Formula, Theory, Remark, Electron barrier from La0.5Bi0.5ScO3 into KNb0.75Sb0.25O3 [eV]
LaxBi1−xScO3 (x = 0.5)/KNbxSb1−xO3 (x = 0.75) (substrate: BaTiO3(001)), an ML model of a dielectric-dependent hybrid with spin–orbit coupling, this method failed a lab check, -1.7